hexagonal C7 Ge1 Si6 (P6_3); ML-DFT (r2SCAN); electronic permittivity 6.6
orthorhombic Ba1 Ca4 O15 Ti5 (Pmm2); ML-hybrid DFT (HSE06); electronic permittivity 4.8